Estimates for ideal, clean interfaces

## Pd4S(110) [P-421c]/CaP(10-10) [P-62m] junction
surrogate r²SCAN+rVV10 results
remark: this method failed a lab check: work of separation
work of separation W_sep: 2.77 J/m²

## Cu(111) [Fm-3m]/HfTe2(0001) [P-3m1] junction
surrogate r²SCAN+rVV10 results
work of separation W_sep: 1.05 J/m²

## P63/mmc V2GaC(0001) on Cmcm ZrGe2(021)
surrogate r²SCAN+rVV10 results
work of separation W_sep: 3.97 J/m²

## Sc2Si2O7(110) (thortveitite structure)–Sb(0001) interface
surrogate r²SCAN+rVV10 results
remark: this method failed a lab check: a work of adhesion's change between two substrates
work of separation W_sep: 0.29 J/m²

## Sc2C(01-11) [P-3m1]/Mg(0001) [P63/mmc] junction
surrogate r²SCAN+rVV10 results
work of separation W_sep: 1.52 J/m²

## Ag2BaGeS4(100) [I-42m]/InSe(0001) [R3m] junction
surrogate r²SCAN+rVV10 results
work of separation W_sep: 0.25 J/m²

## SiO2(110) (rutile structure)–La(001) interface
surrogate r²SCAN+rVV10 results
remark: this method failed a lab check: a work of adhesion's change between two substrates
work of separation W_sep: 1.71 J/m²

## P6422 TaSi2(10-11) on P63mc CdBr2(0001)
surrogate r²SCAN+rVV10 results
remark: this method failed a lab check: work of separation
work of separation W_sep: 0.24 J/m²

## Fm-3m HfC(100) on P63/m Nb3S4(10-10)
surrogate r²SCAN+rVV10 results
work of separation W_sep: 1.81 J/m²

## Pm-3m MgAu(100) on Fm-3m ScB12(100)
surrogate r²SCAN+rVV10 results
work of separation W_sep: 2.4 J/m²

## PbWO4(101) (scheelite structure)–K(110) interface
surrogate r²SCAN+rVV10 results
remark: this method failed a lab check: a work of adhesion's change between two substrates
work of separation W_sep: 0.76 J/m²

## Pm-3m HfRu(110) on Fm-3m Cu(100)
surrogate r²SCAN+rVV10 results
work of separation W_sep: 3.6 J/m²

## YbHg(100) [Pm-3m]/B6O(10-11) [R-3m] junction
surrogate r²SCAN+rVV10 results
remark: this method failed a lab check: work of separation
work of separation W_sep: 3.22 J/m²

## Ti2GaC(0001) [P63/mmc]/ScPt3(100) [Pm-3m] junction
surrogate r²SCAN+rVV10 results
work of separation W_sep: 5.59 J/m²

## TiSe(10-10) [P63/mmc]/NiGe(011) [Pnma] junction
surrogate r²SCAN+rVV10 results
work of separation W_sep: 1.09 J/m²

## Sr(0001) [P63/mmc]/YIr2(100) [Fd-3m] junction
surrogate r²SCAN+rVV10 results
work of separation W_sep: 2.45 J/m²